ML estimates.

At the ML-r2SCAN meta-GGA level, the ScHfMo4 (110) surface (F-43m, no. 216) shows a surface energy of 2.65 J/m2.